Within ML-r²SCAN+rVV10, monoclinic Cl₉Nb₃Tl₂ in C2/m, no. 12 is found to have a hole mass of 4 m_e. monoclinic Al₂BaHfO₁₀Ti₂ in C2/c, no. 15 was studied in ML-r2SCAN, where its hole mass equals 3 m_e. triclinic O₁₃Pb₄Sn₂Ta₂ in P1̄, no. 2 was studied in ML-r2SCAN, where its hole mass equals 1.6 m_e. monoclinic F₆KRb₅ in C2/m, no. 12 was studied in ML-r2SCAN, where its hole mass equals 7 m_e. Within ML-r²SCAN+U, trigonal Cu₂Ge₅O₁₄Zr in P3̄, no. 147 is found to have a hole mass of 10 m_e. Within ML-r²SCAN+rVV10, Tl2Sr(SeO3)2 in C2/m is found to have a hole mass of 1.4 m_e. trigonal Cs₂Gd₂STe₃ in P3m1, no. 156 was studied in ML-r²SCAN+rVV10, where its hole mass equals 0.7 m_e. Within ML-r²SCAN+rVV10, rhombohedral Br₈Cd₃Zn in R3̄m, no. 166 is found to have a hole mass of 2.0 m_e. orthorhombic germanium monosulfide in Pnma, no. 62 was studied in ML-HSE06 with spin-orbit coupling where it matters, averaged at 300 K, over all directions, where its mean hole mass in HSE06 equals 0.7 mₑ. monoclinic AlAs₁₆Cs₃In₃K in C2/c, no. 15 was studied in ML-r²SCAN+rVV10, where its hole mass equals 1.3 m_e. Within ML-r²SCAN+rVV10, triclinic C₁₃H₉SbCl₃O in P1̄, no. 2 is found to have a hole mass of 4 m_e. KRbZn2AsP in P2/c was studied in ML-r²SCAN+rVV10, where its hole mass equals 0.5 m_e. Within ML-r²SCAN+U, tetragonal BaFe₂O₁₂Si₄Sr in P4₃2₁2, no. 96 is found to have a hole mass of 38 m_e. In2NiO4 in P-1 was studied in ML-r²SCAN+U, where its hole mass equals 3.2 m_e. Within ML-r2SCAN, MgTiO3 in C2221 is found to have a hole mass of 3.1 m_e. tetragonal Ca₂HfO₆Zr in P4₂/n, no. 86 was studied in ML-r2SCAN, where its hole mass equals 2.6 m_e. Within ML-r²SCAN+rVV10, monoclinic Cd₄SSe₃ in P2/c, no. 13 is found to have a hole mass of 0.6 m_e. CsAl5S8 in C2/m was studied in ML-r2SCAN, where its hole mass equals 1.2 m_e. trigonal AgCl₆NaPu in P3̄1c, no. 163 was studied in ML-r²SCAN+U+rVV10, where its hole mass equals 5 m_e. Within ML-r2SCAN, orthorhombic AlBeNa₃O₈Si₂ in P2₁2₁2, no. 18 is found to have a hole mass of 9 m_e. cubic AgF₆Fr₂K in Fm3̄m, no. 225 was studied in ML-r2SCAN, where its hole mass equals 11 m_e. Yb(GeO3)Cl in P63mc was studied in ML-r2SCAN, where its hole mass equals 5 m_e. monoclinic Fr₂I₅Na₃ in C2/m, no. 12 was studied in ML-r²SCAN+rVV10, where its hole mass equals 2.2 m_e. Na15Nd12Bi7O36 in P1 was studied in ML-r²SCAN+rVV10, where its hole mass equals 2.1 m_e.